a-Ge21B45N8H26 (mass density 1.614 g cm⁻³)
functional: ML-r²SCAN+rVV10
remark: a learned potential made the glass
energy of formation from the elements: 0.04 eV atom⁻¹

Pt, isolated Al solute atom
functional: ML-DFT (r2SCAN)
solution energy relative to the elemental solute: -2.96 eV

Ba2CaMnO6 in R-3
functional: ML-hybrid DFT (HSE06)
predicted band gap E_g: 0.00 eV

Ba7PdAu4 in Cm
functional: ML-DFT (r2SCAN)
shear modulus: 9.0 GPa

Mn(TeO3)2·2H2O in P2_1/c, monoclinic, at 300 K
functional: ML-r²SCAN+rVV10
phonon thermal conductivity of the isotopically pure crystal: 2.43 W/(m K)

MoNi3 on F-terminated diamond(001)
functional: ML-r²SCAN with HSE06 band edges
remark: this method failed a lab check
electron injection barrier: 1.30 eV

In0.5Ga0.5As0.5P0.5/Al0.25Ga0.75As on In0.25Al0.75Sb(001)
functional: ML-HSE06+SOC
remark: this method failed a lab check
conduction band offset (second layer relative to the first layer): 0.09 eV

AuIn2PSe2 (100) in I-4m2, tetragonal, from the bulk band edges
functional: ML-r²SCAN+rVV10
ionization potential (IP): 5.05 eV

platinum(111)/orthorhombic perovskite-type sodium tantalate (010)
functional: ML-r²SCAN+rVV10
remark: this method failed a lab check
W_sep: 0.71 J m⁻²

Nb18Sb11Te31 (01-12) in P3m1, trigonal
functional: ML-r²SCAN+rVV10
surface energy σ: 1.01 J m⁻²

C13H10BrNO in P-1, triclinic
functional: ML-r²SCAN+rVV10
remark: without LO-TO splitting
highest optical phonon frequency at Γ: 3134 1/cm

SrMoO4 in I4_1/a, tetragonal, nitrogen atom occupying an oxygen lattice site, in the growth that favours it most
functional: ML-r²SCAN with HSE06 band edges
remark: further charges may be stable
defect formation energy E^f for a mid-gap Fermi level: 2.45 eV

a-Si0.46La0.29Zr0.25O1.046N0.539
functional: ML-r²SCAN+rVV10
remark: a learned potential made the glass
Young's modulus: 106 GPa

amorphous Ge17Se60Te23
functional: ML-r²SCAN+rVV10
remark: a learned potential made the glass
Young's modulus: 14.9 GPa

LaAgTeS (10-17) in R-3m, rhombohedral
functional: ML-r²SCAN+rVV10
surface energy σ: 0.53 J m⁻²

1L indium monoselenide contacted by molybdenum disilicide (110)
functional: ML-r²SCAN+rVV10
ideal work of separation (unrelaxed): 0.79 J m⁻²

C11H10N2O2 in P2_1, monoclinic
functional: ML-hybrid DFT (HSE06)
predicted band gap E_g: 3.64 eV

Nb4CrCu2Si8 in Pnma, orthorhombic
functional: ML-DFT (r2SCAN)
enthalpy of formation: -0.42 eV atom⁻¹

monolayer MoS2 on ZrC(100)
functional: ML-r²SCAN+rVV10
ideal work of separation (unrelaxed): 0.58 J m⁻²

silicon channel with a Lu0.7Ge0.3O1.65 dielectric
functional: ML-r²SCAN with hybrid band edges
remark: a learned potential made the glass; this method failed a lab check
conduction band offset (insulator relative to the semiconductor): 1.35 eV

SiAs2 in Pbam, Mo on As's site
functional: ML-r²SCAN+rVV10 with HSE06 band edges
remark: further charges may be stable
E(0/-1) - E_VBM: 1.06 eV

BaMg2Ga3 in P6/mmm, hexagonal
functional: ML-DFT (r2SCAN)
electrical resistivity at 300 K: 25.5 μΩ cm

BaAlOsO6 in P312, trigonal
functional: ML-DFT (r2SCAN)
m_h: 6.0 mₑ

Ba7LaPd24 in Pm-3m, cubic
functional: ML-DFT (r2SCAN)
predicted band gap E_g: 0.00 eV

TiV2O7 in C2/c, monoclinic
functional: ML-r²SCAN+U
bulk elastic modulus: 114 GPa

Al, isolated Ge solute atom
functional: ML-DFT (r2SCAN)
solution energy relative to the elemental solute: 0.68 eV

amorphous Mo61Zr39 oxynitride with 39% N
functional: ML-r²SCAN with HSE06's shift
remark: a learned potential made the glass; this method failed a lab check
predicted Tauc gap: 3.02 eV

amorphous Cu80Si16La4 oxide
functional: ML-hybrid DFT (HSE06)
remark: a learned potential made the glass
predicted E_g (with band tails): 4.00 eV

1L phosphorene contacted by CuZn(110)
functional: ML-r²SCAN+rVV10
ideal work of separation (unrelaxed): 1.00 J m⁻²

amorphous 80Nb2O5·20Bi2O3
functional: ML-DFT (r2SCAN)
remark: a learned potential made the glass
dielectric constant κ (static): 26.0

HfPdPt (111) in F-43m, cubic
functional: an ML model of the study of adsorption in HSE06+D4 (starting from r²SCAN's structures)
ΔE_ads(CO) at the HSE06-D4 level: -1.64 eV

Ir2Mo3As3 (11-20) in P-6m2, hexagonal
functional: ML-r²SCAN+rVV10
surface energy σ: 1.82 J m⁻²